crystal; functional; shortest film–substrate distance [Å]
Fm-3m Ag(111) on R-3m NaRhO2(10-14); ML-r²SCAN+rVV10; 2.38
Amm2 BaTiO3(010) on I41/amd GdVO4(100); ML-r²SCAN+rVV10; 2.16
ZnSe(110) grown on SnO₂(101); ML-r²SCAN+rVV10; 1.94
SrF₂(110) grown on Ti₂Se(100); ML-r²SCAN+rVV10; 1.97
Ni₃P(110) grown on Pr₂O₂Te(103); ML-r²SCAN+rVV10; 1.88
Tl₂PtCl₆(100) grown on cubic TaN(100); ML-r²SCAN+rVV10; 2.49
Li(110) grown on BaZnOS(011), lattice match 3; ML-r²SCAN+rVV10; 1.92
Bi(01-12) grown on KErTe₂(10-14); ML-r²SCAN+rVV10; 3.33
SnTe(110) grown on orthorhombic SnTe(100); ML-r²SCAN+rVV10; 3.33
AlB2-type YSi₂(10-10) grown on Ti₅Si₃(0001), lattice match 2; ML-r²SCAN+rVV10; 2.43
Cmmm Nb5B6(010) on P63/m Si3N4(10-10); ML-r²SCAN+rVV10; 2.04
BaMg₂As₂(0001) grown on Ba₂PCl(0001); ML-r²SCAN+rVV10; 2.41
P-3m1 Ba3MgNb2O9(0001) on 4H SiC(0001)B, fit 2; ML-r²SCAN+rVV10; 1.79
P21/m PbTi3O7(001) on P-3m1 CaMg2N2(10-11); ML-r²SCAN+rVV10; 1.85
P6/mmm TiB2(10-11) on Fm-3m YH2(111); ML-r²SCAN+rVV10; 1.88
PbS(100) grown on HfGeTe₄(010); ML-r²SCAN+rVV10; 3.31
LaTe(100) grown on Sc₂O₃(110); ML-r²SCAN+rVV10; 2.32
Cmc21 Bi2GeO5(110) on Fm-3m K2Te(111); ML-r²SCAN+rVV10; 2.57
Ti₃Se₄(10-10) grown on P(010); ML-r²SCAN+rVV10; 2.44
Pnma PdSi(101) on R-3m BaTiF6(10-10); ML-r²SCAN+rVV10; 1.85
PbSe(100) grown on LaNbO₄(110); ML-r²SCAN+rVV10; 2.45
rhombohedral InSe(0001) grown on ZnAs(100); ML-r²SCAN+rVV10; 3.35
P6/mmm YGa2(0001) on P-3m1 PtS2(0001); ML-r²SCAN+rVV10; 2.64
Fm-3m CaO(100) on I-42d CuAlSe2(101); ML-r²SCAN+rVV10; 1.73
Na₂Te(111) grown on GaAs(100); ML-r²SCAN+rVV10; 2.76
Cu₂GeTe₃(010) grown on Ge(100); ML-r²SCAN+rVV10; 2.40
HfGe₂(021) grown on rhombohedral BaTiO₃(11-20), lattice match 2; ML-r²SCAN+rVV10; 1.88
CdZnTe₂(100) [zincblende (110)] grown on BeTe(110), lattice match 2; ML-r²SCAN+rVV10; 2.50
Mo₂C(101) grown on BeF₂(10-10); ML-r²SCAN+rVV10; 1.95
Nb₂Se(001) grown on Ni(111); ML-r²SCAN+rVV10; 2.35
Cs₂GeF₆(111) grown on BaSiO₃(001); ML-r²SCAN+rVV10; 2.75
BaCl₂(101) grown on Mg(0001); ML-r²SCAN+rVV10; 2.56